{"formula": "amorphous Hf22.8Bi8.3Zr8.3O32.7N27.9", "xc": "ML-r2SCAN+rVV10", "remark": "a learned potential made the glass", "volumetric mass density [g cm⁻³]": 8.80}
{"formula": "amorphous AsSeS (atomic ratio As:Se:S = 36:16:48)", "xc": "ML-r2SCAN+rVV10", "remark": "a learned potential made the glass", "volumetric mass density [g cm⁻³]": 3.36}
{"formula": "amorphous W73Sb27 oxide", "xc": "ML-r2SCAN+rVV10", "remark": "a learned potential made the glass", "volumetric mass density [g cm⁻³]": 5.60}
{"formula": "amorphous Si62N24Mg14 oxynitride with 50% N", "xc": "ML-r2SCAN+rVV10", "remark": "a learned potential made the glass", "volumetric mass density [g cm⁻³]": 3.17}
{"formula": "amorphous CoFeGeB (atomic ratio Co:Fe:Ge:B = 50:35:8:7)", "xc": "ML-r2SCAN meta-GGA", "remark": "a learned potential made the glass", "volumetric mass density [g cm⁻³]": 8.19}
{"formula": "amorphous Zn36.3Sn6.4Al3.2O54", "xc": "ML-r2SCAN+rVV10", "remark": "a learned potential made the glass", "volumetric mass density [g cm⁻³]": 5.63}
{"formula": "amorphous MoTiAl (atomic ratio Mo:Ti:Al = 65:25:10)", "xc": "ML-r2SCAN meta-GGA", "remark": "a learned potential made the glass", "volumetric mass density [g cm⁻³]": 7.92}
{"formula": "amorphous Fe56Co33Zr11", "xc": "ML-r2SCAN meta-GGA", "remark": "a learned potential made the glass", "volumetric mass density [g cm⁻³]": 7.88}
{"formula": "amorphous AlSe (atomic ratio Al:Se = 18:82)", "xc": "ML-r2SCAN+rVV10", "remark": "a learned potential made the glass", "volumetric mass density [g cm⁻³]": 4.03}
{"formula": "amorphous Si75B25 oxynitride with 12% N", "xc": "ML-r2SCAN+rVV10", "remark": "a learned potential made the glass", "volumetric mass density [g cm⁻³]": 2.18}
{"formula": "amorphous Ge47Ga26Se27", "xc": "ML-r2SCAN+rVV10", "remark": "a learned potential made the glass", "volumetric mass density [g cm⁻³]": 5.09}
{"formula": "amorphous Ge26.7Zn9.9O63.4", "xc": "ML-r2SCAN+rVV10", "remark": "a learned potential made the glass", "volumetric mass density [g cm⁻³]": 4.35}
{"formula": "amorphous Ag9In91", "xc": "ML-r2SCAN+rVV10", "remark": "a learned potential made the glass", "volumetric mass density [g cm⁻³]": 6.62}
{"formula": "amorphous Zn17W11Si4.9Ge2.5O64.7", "xc": "ML-r2SCAN+rVV10", "remark": "a learned potential made the glass", "volumetric mass density [g cm⁻³]": 5.32}
{"formula": "amorphous FeLiB (atomic ratio Fe:Li:B = 63:20:17)", "xc": "ML-r2SCAN meta-GGA", "remark": "a learned potential made the glass", "volumetric mass density [g cm⁻³]": 5.70}
{"formula": "amorphous FeYB (atomic ratio Fe:Y:B = 59:23:18)", "xc": "ML-r2SCAN meta-GGA", "remark": "a learned potential made the glass", "volumetric mass density [g cm⁻³]": 6.06}
{"formula": "amorphous Si61In39 oxide", "xc": "ML-r2SCAN+rVV10", "remark": "a learned potential made the glass", "volumetric mass density [g cm⁻³]": 3.94}
{"formula": "amorphous Sb37Te52Se11", "xc": "ML-r2SCAN+rVV10", "remark": "a learned potential made the glass", "volumetric mass density [g cm⁻³]": 5.76}
{"formula": "amorphous Ge33Sb23As3Zr41", "xc": "ML-r2SCAN+rVV10", "remark": "a learned potential made the glass", "volumetric mass density [g cm⁻³]": 6.46}
{"formula": "amorphous AsSbSeS (atomic ratio As:Sb:Se:S = 16:34:34:16)", "xc": "ML-r2SCAN+rVV10", "remark": "a learned potential made the glass", "volumetric mass density [g cm⁻³]": 4.87}
{"formula": "amorphous Si25.9Zr10.1O48N16", "xc": "ML-r2SCAN+rVV10", "remark": "a learned potential made the glass", "volumetric mass density [g cm⁻³]": 3.32}
{"formula": "amorphous Hf13Zr11.2Sc10.9O64.9", "xc": "ML-r2SCAN+rVV10", "remark": "a learned potential made the glass", "volumetric mass density [g cm⁻³]": 6.61}
{"formula": "amorphous Si62Lu38 oxynitride with 5% N", "xc": "ML-r2SCAN+rVV10", "remark": "a learned potential made the glass", "volumetric mass density [g cm⁻³]": 4.96}
{"formula": "amorphous Zn95Se5 oxide", "xc": "ML-r2SCAN+rVV10", "remark": "a learned potential made the glass", "volumetric mass density [g cm⁻³]": 5.44}
{"formula": "amorphous GeAsBSe (atomic ratio Ge:As:B:Se = 33:13:11:43)", "xc": "ML-r2SCAN+rVV10", "remark": "a learned potential made the glass", "volumetric mass density [g cm⁻³]": 4.47}
{"formula": "amorphous Fe51In49 oxide", "xc": "ML-r2SCAN+rVV10", "remark": "a learned potential made the glass", "volumetric mass density [g cm⁻³]": 6.18}
{"formula": "amorphous Al17.1In10.6Sn10.2O62", "xc": "ML-r2SCAN+rVV10", "remark": "a learned potential made the glass", "volumetric mass density [g cm⁻³]": 5.37}
{"formula": "amorphous Al67Pb33 oxide", "xc": "ML-r2SCAN+rVV10", "remark": "a learned potential made the glass", "volumetric mass density [g cm⁻³]": 5.29}
{"formula": "amorphous Si17.7Ti15.7O66.7", "xc": "ML-r2SCAN+rVV10", "remark": "a learned potential made the glass", "volumetric mass density [g cm⁻³]": 2.81}
{"formula": "amorphous Ta79Ti16Zn5 oxide", "xc": "ML-r2SCAN+rVV10", "remark": "a learned potential made the glass", "volumetric mass density [g cm⁻³]": 7.06}
{"formula": "amorphous GeAsSe (atomic ratio Ge:As:Se = 18:3:79)", "xc": "ML-r2SCAN+rVV10", "remark": "a learned potential made the glass", "volumetric mass density [g cm⁻³]": 4.18}
{"formula": "amorphous Ba36.5Hf3.6P2.7Ti2.3O55", "xc": "ML-r2SCAN+rVV10", "remark": "a learned potential made the glass", "volumetric mass density [g cm⁻³]": 5.61}